Estimates, from a fitted model

For each compound: ML-estimated volume per atom V₀ [Å³]; ML-estimated total thermal conductivity [W m⁻¹ K⁻¹]
AuSn$_{3}$ 25 28
HoPS4 23 2.0
Cs$_{2}$Cu$_{2}$Se$_{3}$ 29 0.65
TlHg$_{3}$Ag$_{7}$Ge$_{3}$S$_{13}$ 23 0.33
NaEr(MoO$_{4}$)$_{2}$ 13.3 2.8
Sr4Y6Ti2Ni3O20 12.5 1.8
Rb$_{3}$Ca$_{2}$NbO$_{6}$ 17.1 1.3
Ga3SbBr (I4/mcm) 26 1.8